| compound | symmetry | functional | electron band mass [mₑ] |
|---|---|---|---|
| monoclinic As2P3Se9 | P21/c | ML-r²SCAN+rVV10 | 1.19 |
| triclinic C12H7F4Ba2ClO | P-1 | ML-r²SCAN+rVV10 | 4.7 |
| orthorhombic FrAs7 | Pbcm | ML-r²SCAN+rVV10 | 0.55 |
| monoclinic FrTl2Mg3Cl9 | P21 | ML-r²SCAN+U+rVV10 | 1.04 |
| monoclinic C10H18BaN2O18 | C2/m | ML-r²SCAN+rVV10 | 6.6 |
| rhombohedral AcGaO3 | R-3c | ML-r²SCAN+U | 0.33 |
| K4TeSe | P4/mmm | ML-r²SCAN+rVV10 | 0.35 |
| monoclinic Na4(O2)9 | P21/c | ML-r2SCAN | 7.9 |